Q: What does ML-DFT-HSE06 give for a (0001)-oriented surface of K₃Sc₆Tc₂Ag₃O₁₆ (#181) (from the bulk band edges)?
A: The ionization potential is 2.97 eV.

Q: What does ML-DFT-r2SCAN give for a (010)-oriented surface of AgCuHgSiSe₄ (#7) (from the bulk band edges)?
A: The ionization potential is 5.27 eV.